Surrogate-model predictions

ML-r²SCAN predicts that Ti migration by the interstitial mechanism in ZnS in F-43m (zinc-blende, charge +1) has a migration barrier of 1.3 eV.